ML estimates for real and hypothetical materials:

Compound; Space group; Functional; Result
Ca3TaIrOs4Pt3; Imm2; ML-r²SCAN; plasma frequency along the direction where it is highest 4.15 eV
OsNi6Pd5; Immm; ML-r²SCAN; magnetic moment per atom 0.527 μB/atom